These calculated values have been blurred a little, so none is exact

monoclinic zirconia (space group P2₁/c, monoclinic), pair made of Nb incorporated on the Zr sublattice and an O interstitial by approximate HSE06 hybrid DFT (remark: Nb_Zr–O_i(+1) is lower with its parts further apart) -> binding energy (positive if they attract) (Nb_Zr(+1) + O_i(0) → Nb_Zr–O_i(+1)) 0.12 eV
diamond cubic Si (space group Fd-3m), Ge on Si's site next to interstitial Si by approximate HSE06 hybrid DFT -> binding energy (positive if they attract) (Ge_Si(0) + Si_i(0) → Ge_Si–Si_i(0)) 0.08 eV
polar orthorhombic hafnium oxide (space group Pca2₁, orthorhombic), pair made of Ti incorporated on the Hf sublattice and Zr incorporated on the Hf sublattice by approximate HSE06 hybrid DFT -> binding energy (positive if they attract) (Ti_Hf(+1) + Zr_Hf(0) → Ti_Hf–Zr_Hf(+1)) -0.1 eV
4H-silicon carbide, pair made of Ge incorporated on the Si sublattice and Mg incorporated on the Si sublattice by approximate HSE06 hybrid DFT -> binding energy (positive if they attract) (between neutral defects) -0.52 eV
β-gallium oxide, pair made of In incorporated on the Ga sublattice and a vacant O site by approximate HSE06 hybrid DFT -> binding energy (positive if they attract) (In_Ga(0) + v_O(0) → In_Ga–v_O(0)) 0.13 eV
HZO (HfZrO₄) (space group Pc, monoclinic), oxygen–zirconium divacancy, chemically ordered alloy by approximate HSE06 hybrid DFT (remark: the host may rearrange around v_O–v_Zr(+2); a lower state of v_O–v_Zr(+2) may be missing; v_Zr(0) can rearrange into a lower defect; the host may rearrange around v_Zr(0); v_Zr can rearrange into a lower defect) -> binding energy (positive if they attract) (v_O(+2) + v_Zr(0) → v_O–v_Zr(+2)) 1.91 eV
wurtzite GaN (space group P63mc), Ca on Ga's site next to interstitial Be by approximate HSE06 hybrid DFT -> binding energy (positive if they attract) (Fermi level at the valence band's top) 0.85 eV
bixbyite indium oxide (space group Ia-3, cubic), pair made of Zn incorporated on the In sublattice and an interstitial H atom by approximate HSE06 hybrid DFT -> binding energy (positive if they attract) (Fermi level at mid-gap) 0.6 eV